Learned estimates of DFT results for known or invented materials:

With ML-r²SCAN+rVV10 with HSE06 band edges, we obtain for Ga vacancy in Ga2GeSe (I-42d) (in the growth that favours it most) (remark: further charges may be stable) a formation energy with Fermi level in mid gap of 1.93 eV.
Calculations on S on O's site in InGaO3 (R-3) (in the growth that favours it most) with ML-r²SCAN with HSE06 band edges (remark: further charges may be stable) yield a formation energy with Fermi level in mid gap of 1.85 eV.
With ML-r²SCAN with HSE06 band edges, we obtain for a substitutional Sb impurity at the Ge site in monoclinic Ag2 Cd1 Ge1 S2 Te2 (C2) (growth conditions giving the lowest defect formation energy) (remark: further charges may be stable) a formation energy with Fermi level in mid gap of 0.89 eV.
With ML-r²SCAN+rVV10 with HSE06 band edges, we obtain for the Ra vacancy in orthorhombic Mg1 Ra1 Se2 (Pmn2_1) (growth conditions giving the lowest defect formation energy) (remark: further charges may be stable) a formation energy with Fermi level in mid gap of 0.66 eV.
With ML-r²SCAN with HSE06 band edges, we obtain for a substitutional Li impurity at the Sr site in cubic Ba1 F8 Sr3 (Pm-3m) (growth conditions giving the lowest defect formation energy) (remark: further charges may be stable) a formation energy with Fermi level in mid gap of -0.27 eV.
With ML-r²SCAN with HSE06 band edges, we obtain for a substitutional Li impurity at the Mg site in monoclinic Al14 Mg3 O24 (Cm) (growth conditions giving the lowest defect formation energy) (remark: further charges may be stable) a formation energy with Fermi level in mid gap of -0.24 eV.
With an ML model of the study of a defect (r²SCAN+rVV10, against HSE06's band edges), we obtain for Ru in an interstitial position in orthorhombic Br4 Ga1 Na1 (Pnma) (remark: further charges may be stable) a defect's formation energy in mid-gap, under the growth that favours it of 2.56 eV.
Calculations on antisite Se on the Bi sublattice in rhombohedral Bi2 S1 Se2 (R-3m) (growth conditions giving the lowest defect formation energy) with ML-r²SCAN+rVV10 with HSE06 band edges (remark: further charges may be stable) yield a formation energy with Fermi level in mid gap of 1.01 eV.
Calculations on a substitutional Cl impurity at the O site in trigonal Ba5 O15 Ta4 (P-3m1) (growth conditions giving the lowest defect formation energy) with ML-r²SCAN with HSE06 band edges (remark: further charges may be stable) yield a formation energy with Fermi level in mid gap of 0.49 eV.
Calculations on the Ni vacancy in tetragonal Mg2 Ni2 Se5 Zn1 (I-4m2) (growth conditions giving the lowest defect formation energy) with ML-r²SCAN+rVV10 with HSE06 band edges (remark: further charges may be stable) yield a formation energy with Fermi level in mid gap of 1.10 eV.
Calculations on a substitutional Cl impurity at the F site in monoclinic F1 Nb1 O3 Sn1 (P2_1/c) (growth conditions giving the lowest defect formation energy) with ML-r²SCAN+rVV10 with HSE06 band edges (remark: further charges may be stable) yield a formation energy with Fermi level in mid gap of 1.04 eV.
With ML-r²SCAN with HSE06 band edges, we obtain for a substitutional vanadium impurity at the W site in monoclinic O8 P2 W1 (C2/m) (growth conditions giving the lowest defect formation energy) (remark: further charges may be stable) a formation energy with Fermi level in mid gap of 1.33 eV.